Provenance: each value below was estimated by a machine-learned model emulating the named method, and none was calculated or measured. Some random noise has been added.

For a hafnium–palladium defect pair (Hf$_{\mathrm{i}}$–Pd$_{\mathrm{i}}$) in hafnon (HfSiO$_{4}$), we find the ML-HSE06 binding energy (positive if they attract) (between neutral defects) to be 2.5 eV.
With exchange and correlation described by ML-r²SCAN+rVV10, the relaxed film-substrate work of separation for the NiAl (110)/TaB (111) (CrB structure) interface with a sheet density of 5.7e14 S atoms per cm² (remark: this method has passed no lab check, and failed one on pairs that react) is about 0.9 J/m2.
Property: segregation energy per atom (most stable interface position minus a position inside the semiconductor); system: an extra Mo atom between lattice sites at the interface that Ge (110) forms with Ru (hcp) (remark: an idealized interface); ML-r2SCAN value: -3.8 eV.
Property: segregation energy per atom (most stable interface position minus a position inside the semiconductor); system: the BaGe6/Si (110) heterointerface hosting interstitial O (remark: an idealized interface); ML-r2SCAN value: about -0.9 eV.
